Output of a DFT surrogate for possibly hypothetical materials.

As₂Mn₂ORa₂ (C2/m, monoclinic) | ML-HSE06 | ion-clamped dielectric constant 7.59
interface between TiNi₂Ga and Ga₂AsP(001) | ML-r2SCAN | γ_int 0.75 J/m^2
BiZr (P2₁3, cubic) | ML-r2SCAN | resistivity ρ at 300 K 25.7 μΩ cm
amorphous Pb₀.₅₃Al₀.₃₄Bi₀.₁₃O₁.₂₃₅ | ML-r2SCAN (remark: a learned potential made the glass) | zero-frequency dielectric constant 16.7
In7Ga2Sn2 (C2/m) | ML-r2SCAN | shear modulus of elasticity 7.2 GPa
Cd₂Cs₃F₇ (I4/mmm, tetragonal) | ML-r2SCAN | estimated E_gap 4.60 eV
SnAs4O7 (Pmn21), N on Sn's site | ML-HSE06 (remark: further charges may be stable) | charge-state transition level (0/−) referenced to the VBM 1.49 eV
Cu₂Zn₉Zr (Pn3̄, cubic) | ML-r2SCAN | shear modulus of elasticity 59 GPa
GaLaPd₂Si (P3̄, trigonal) | ML-r2SCAN | heat of formation -0.88 eV atom⁻¹
CoCuGeS₃Se (P1, triclinic) | ML-r2SCAN (remark: without LO-TO splitting) | highest-frequency Γ mode without LO–TO splitting 376 cm^-1
Ru₄Zn₅(211) surface (I4/mmm, tetragonal) | ML-r2SCAN | workfunction 4.41 eV
AgAu₃Ru₂Zr₂ (P4mm, tetragonal) | ML-r2SCAN | heat of formation -0.44 eV atom⁻¹
F₁₂NiV₂ (P2₁, monoclinic) | ML-r2SCAN+U (remark: without LO-TO splitting) | highest-frequency Γ mode without LO–TO splitting 791 cm^-1
C₃CrZn₅ (P3m1, trigonal) | ML-r2SCAN+rVV10 | heat of formation 0.04 eV atom⁻¹
Mo3WSe4S4 (Pm), S on W's site | ML-HSE06 (remark: further charges may be stable) | charge-state transition level (0/−) referenced to the VBM 0.80 eV
Pnnm PtGe2(101) on P63mc InN(11-20) | ML-r2SCAN+rVV10 (remark: this method failed a lab check) | ideal work of separation 1.99 J/m^2